Machine-learning estimates for known or invented materials (not simulated directly):

When orthorhombic K₂Ag₂SnTe₄ (Fmm2) is calculated with ML-r2SCAN+rVV10 (remark: without LO-TO splitting), the top zone-centre optical mode is 194 cm-1. We ran ML-r2SCANh on rhombohedral Li₂ThTiC₃N₈ (R-3c) and found that its ε_s is 19.1. When hexagonal Zr₆Bi₂NbC₂N₇ (P6₃mc) is calculated with ML-r2SCAN, quasi-harmonic to first order, the r2SCAN-calculated average linear thermal expansivity at room temperature is 6.6 10⁻⁶/K. When tetragonal Co₅Ir₂Pd₈ (I4/m) is calculated with ML-r2SCAN, the ΔH_f is 0.05 eV atom⁻¹. When the (100) face of orthorhombic Ca₂HfWO₆ (Imm2) is calculated with an ML model of the study of adsorption in HSE06+D4 (starting from r2SCAN's structures), the HSE06-D4 adsorption energy of H₂O is -1.28 eV. We ran ML-r2SCAN+rVV10 on Os (0001) on top of TiAl-ended antiperovskite-type Ti₃AlN (111) (remark: this method failed a lab check) and found that its reversible work per unit area to separate the interface into two free surfaces is 5.99 J/m^2. We ran an ML model of a dielectric-dependent hybrid + spin-orbit coupling on a β-Al₀.₂₅Ga₁.₇₅O₃/β-Al₁.₂₅In₀.₂₅Ga₀.₅O₃ heterostructure, pseudomorphic on β-Al₀.₅Ga₁.₅O₃(001) (remark: this method failed a lab check) and found that its valence-band offset (β-Al₀.₂₅Ga₁.₇₅O₃ minus β-Al₁.₂₅In₀.₂₅Ga₀.₅O₃) is 0.19 eV. We ran ML-r2SCAN+rVV10 with HSE06 band edges on hexagonal ZnO (11-20) covered by rhombohedral InSe (0001) and found that its valence-band offset (InSe minus ZnO) is 0.92 eV. When Rh3Cd2P (P4132) is calculated with ML-r2SCAN, the plasma frequency ω_p is 2.30 eV. When Ni3Zn4 (R-3m) is calculated with ML-r2SCAN, the modulus of rigidity is 52 GPa. When tetragonal Mn₃CS (P-4m2) is calculated with ML-r2SCAN, the predicted E_g is 0.00 eV. When trigonal Ca₂Y₈Ga₇Ge₄ (P3m1) is calculated with ML-r2SCAN, the ΔH_f is -0.80 eV atom⁻¹.